Estimates, from a fitted model

For each compound: ML-estimated C_44 [gigapascals]; ML-estimated atomic volume [Å³ per atom]; ML-estimated Debye temperature [K]; ML-estimated highest zone-centre phonon frequency [cm-1]
Ga12AuEr2: 37.9, 18.64, 267, 252
B0.99Ga0.01: 193, 7.62, 1345, 1175
Mo3Sb5.87Te1.13: 72, 22.5, 277, 269
Gd2.925Ca0.0761Sr0.0049Mg0.069Al1.9Si3O12: 87, 11.17, 585, 992
LiBr0.97Cl0.03: 19.1, 20.9, 259, 183
Cs2AgAsBr6 (space group Fm-3m): 10.3, 33.7, 149, 203
Ga3Ir0.4Pt0.6: 43.1, 16.83, 264, 266
K4CeF7: 14.2, 19.16, 301, 397
F3RbSr: 16.3, 20.1, 295, 324
V0.98Mo0.02O2: 88, 10.18, 603, 780
Al2EuS4 (space group Fd-3m): 25.9, 22.7, 305, 482
Hf0.95Y0.05Ni2: 81, 13.96, 337, 300
AgAlCs2Cl6: 6.6, 29.8, 154, 423
ZrCo0.8836Ni0.0564: 49.1, 16.32, 333, 232
GeRh3 (space group Pm-3m): 107, 13.80, 349, 241
ScPt2Al: 56, 15.77, 217, 263
ordered Al0.5In0.5N: 80, 12.63, 557, 745
ordered Rb1.5Na0.5CrO4: 13.9, 17.32, 271, 943
YSn: 31.4, 27.0, 281, 173
TbP0.4As0.6: 53, 24.0, 319, 256
Fe3In7: 43.8, 19.55, 263, 222
Yb0.8Lu0.2: 21.6, 38.5, 120, 125
Mg3Tl2H3Cl5: 12.4, 20.4, 208, 1250
Cu3La (space group R-3m): 20.7, 18.37, 225, 204